yttrium arsenate(101) slab (I41/a, no. 88), from the bulk band edges by ML-DFT-r2SCAN -> ionization energy 6.52 eV
Y6V2Ge6Pt (P4/mbm, no. 127) by ML-DFT-r2SCAN -> ω_p 1.51 eV
amorphous Ni70Si30 oxide by ML-r2SCAN+rVV10 (remark: a learned potential made the glass) -> formation energy E_f -2.15 eV per atom
strontium oxide (P4/nmm, no. 129), strontium vacancy (V_Sr) diffusion, ion charge: 2, path: the easiest by ML-HSE06 on a learned potential's paths -> migration barrier E_m 1.11 eV